{"formula": "BaMnSbAs", "sg": "C2", "xc": "ML-r²SCAN", "estimated dE_g/d ln V [eV]": 1.29}
{"formula": "Pd5La2Si3", "sg": "Ibam", "xc": "ML-r²SCAN", "ε_2 at 633 nm": 12.9}
{"formula": "FrNiAlF6", "sg": "Imma", "xc": "ML-r2SCAN+U", "separation of the two highest valence bands in the VBM spin channel [eV]": 0.074}
{"formula": "MnSiC2O6", "sg": "R-3", "xc": "ML-r²SCAN", "volumetric mass density [g cm⁻³]": 3.54}
{"formula": "AgC4N3 (silver(I) tricyanomethanide)", "sg": "Ima2", "xc": "ML-r2SCAN and r2SCAN+rVV10", "birefringence": 0.356}
{"formula": "Fe75Co19Nb6 metallic glass", "xc": "ML-r²SCAN", "remark": "a learned potential made the glass", "mean coordination number (MCN)": 12.8}
{"formula": "ZnGaBiSe", "sg": "P3m1", "xc": "ML-r²SCAN", "A_U": 0.50}
{"formula": "Al4La4CaO13", "sg": "Pmm2", "xc": "ML-r²SCAN", "r2SCAN gap without SOC [eV]": 3.77}
{"formula": "Rb2TlF4", "sg": "P21/c", "xc": "ML-r²SCAN", "zero-point vibrational energy [meV atom⁻¹]": 27.7}
{"formula": "CdLa2O4", "sg": "C2/m", "xc": "ML-HSE", "estimated smallest direct gap [eV]": 4.00}
{"formula": "Fm-3m PbS(110) on Cmc21 Bi2SiO5(100)", "xc": "ML-r2SCAN+rVV10", "potential step due to the interface dipole [eV]": -0.57}
{"formula": "SnPd3S", "sg": "Pmc2_1", "xc": "ML-r²SCAN", "plasmonic quality factor −ε_1/ε_2 at 633 nm": 0.11}
{"formula": "Cd3Sr3GeB24O43", "sg": "P-1", "case": "at 300 K", "xc": "ML-r²SCAN", "median relaxation time of heat-carrying phonons [ps]": 2.78}
{"formula": "Te6IrGa", "sg": "P4/mmm", "xc": "ML-r²SCAN", "interband ε_2 averaged over 800–2500 nm": 41.9}
{"formula": "Au25Ir5Ga6Zn4", "sg": "Cmmm", "xc": "ML-r²SCAN", "reflectance at 633 nm [%]": 65.2}
{"formula": "Ga5BiB2SbN5", "sg": "P21/c", "xc": "ML-r2SCAN + spin-orbit coupling", "spin splitting of the valence band [meV]": 0.00}
{"formula": "Ga3Ir4TiSc2", "sg": "R3m", "xc": "ML-r²SCAN", "imaginary part of the interband dielectric function at 3 eV": 17.4}
{"formula": "Au8Cu6MgAc2K6", "sg": "P4/mmm", "xc": "ML-r2SCAN+rVV10", "volumetric mass density [g cm⁻³]": 7.69}
{"formula": "BaUO8Te2", "sg": "P-1", "xc": "ML-HSE06+D3", "estimated smallest direct gap [eV]": 3.94}
{"formula": "Si0.59375Ge0.375Sn0.03125/Si0.9375Sn0.0625 on Ge(110)", "xc": "ML-HSE06 + spin-orbit coupling", "estimated energy gap of Si0.59375Ge0.375Sn0.03125 [eV]": 0.87}
{"formula": "Rb2Se3(010) on Cu3NbS4(100)", "xc": "ML-r2SCAN+rVV10", "potential step due to the interface dipole [eV]": -1.00}
{"formula": "CoSbF5", "sg": "P2_1/c", "xc": "ML-r2SCAN + spin-orbit coupling", "spin splitting of the valence band [meV]": 0.00}
{"formula": "Au10GaInBa", "sg": "Cm", "xc": "ML-r²SCAN", "SOC-corrected formation energy [eV/atom]": -0.27}
{"formula": "Rb2NdNpO6", "sg": "Fm-3m", "xc": "ML-r2SCAN + spin-orbit coupling", "coefficient α of the SOC-induced valence-band spin splitting [eV Å]": 0.0000}
{"formula": "Pt3RhSi4", "sg": "Pm", "xc": "ML-r²SCAN", "elastic tensor component C13 [GPa]": 133}
{"formula": "a-(Ga2O3)0.6(Bi2O3)0.4", "xc": "ML-r2SCAN+rVV10", "remark": "a learned potential made the glass", "mean coordination of the cations": 4.67}
{"formula": "Fe4BiAsSe6", "sg": "C2/m", "xc": "ML-r²SCAN", "d ln M/d ln V": 0.57}
{"formula": "CaNiGe2O6", "sg": "C2/c", "xc": "ML-r2SCAN shifted to the HSE06 gap", "theoretical maximum power conversion efficiency of a 0.5 μm thick solar cell from direct absorption [%]": 0.0}
{"formula": "HgEr2BaO5", "sg": "Pnma", "xc": "ML-r2SCAN shifted to the HSE06 gap", "refractive index n_c at 589 nm": 2.14}
{"formula": "Al2VTe3Se", "sg": "Fm-3m", "xc": "ML-r2SCAN + spin-orbit coupling", "r2SCAN+SOC band gap [eV]": 0.86}
{"formula": "CaBaCl4", "sg": "Fmm2", "xc": "ML-r²SCAN", "phonon free energy at 600 K [meV atom⁻¹]": -187}
{"formula": "InPt2Cu3", "sg": "Cmmm", "xc": "ML-r²SCAN", "hyperbolic bandwidth [eV]": 0.000}